Estimated by a model fitted to DFT

At the ML-predicted r2SCAN+rVV10 level, B2 LiTl(110)/hexagonal CdS(11-20) (remark: this method failed a lab check: work of separation) shows a separation work of 0.87 J/m^2.